To the reader: each result here is what a machine-learned model estimates the named functional would give, not a calculation or measurement. Some random noise has been added.

ML-estimated HSE06 neutral binding energy (referenced to the two isolated neutral defects, positive if pairing is favoured) for a complex of one Cr atom in an interstitial position and Sr at a site normally held by Sc at nearest-neighbour separation in bixbyite Sc2O3: 4.6 eV.
Within the ML-estimated HSE06 approximation, the association energy (energy released on pairing, with all species neutral) for a substitutional Ga atom as a nearest neighbour of one Na atom in an interstitial position in Si (Fd-3m) takes the value 2.0 eV.
In the case of an extra Mo atom between lattice sites located at the SiGe(001)/Gd (hcp) boundary (remark: an idealized interface), the segregation energy (dopant energy at the best interface site minus that inside the semiconductor) from ML-estimated r2SCAN is -4.8 eV.
ML-estimated r2SCAN predicts the interfacial dopant segregation energy for the Zn interstitial at the interface between Ta2AlC and Si(111) (remark: an idealized interface) to be -1.3 eV.
Here the impurity-modified work of separation for TiN(001) on ε-TaN-type TaN(10-11) with an amount of B equivalent to 1/4 ML trapped beneath the film (remark: not checked against measurements) is given by ML-estimated r2SCAN as about 1.5 J/m².
Method: ML-estimated r2SCAN; property: work of separation (relaxed separated slabs minus the joined interface, per unit area, with the impurity on its preferred side); structure: an overlayer of RuAl(110) on ruthenium diboride-type RuB2(210) with Cr at a coverage of 0.89 ML at the buried interface (remark: not checked against measurements); value: about 4.4 J/m².
